formula, symmetry, case, functional, remark, result
rhombohedral Mg2OPd4Y, "R-3m, #166", -, ML-r²SCAN, -, imaginary part of the interband dielectric function at 5 eV 5.0
Ba4Na2Mg2Ga3As3, P21/m, -, ML-r²SCAN, -, Pugh ratio (K/G) 1.6
Pd2NbIn, I4/mmm, -, ML-r²SCAN, -, reflectance at 650 nm 52 %
rhombohedral GeSc2SeTe3, "R3m, #160", -, ML-r²SCAN, -, stiffness coefficient c13 19 GPa
triclinic PS4Y, "P-1, #2", -, ML-r2SCAN+rVV10, -, hole DOS effective mass 3.3 m0
tetragonal AlCs4H15Hg2Rb4, "I4/mcm, #140", -, ML-r²SCAN, -, conduction-band effective mass parallel to the ab plane 0.8 m0
ScZnIn4AsS6, C2, at 300 K, ML-r2SCAN+rVV10, -, frequency ω at which the normalized cumulative κ_L reaches 90% 83 cm⁻¹
tetragonal Gd2Mg2O3Se2(001), "I4/mmm, #139", from the bulk band edges, ML-r²SCAN, -, EA 3.7 eV
tetragonal Li2MgS4Sn, "P-42m, #111", -, ML-r²SCAN, -, average phonon frequency ⟨ω⟩ 247 cm⁻¹
Fm-3m Ag(100) on R-3m Tl2O(0001), -, -, ML-r2SCAN+rVV10 with HSE06 band edges, this method failed a lab check, barrier height Φ_Bp 1.2 eV
hexagonal AgAlAu4, "P6/mmm, #191", -, ML-r²SCAN, -, reflectance at 650 nm 83 %
tetragonal NiSc4Y, "P4/mmm, #123", -, ML-r²SCAN, -, imaginary part of the interband dielectric function at 2 eV 12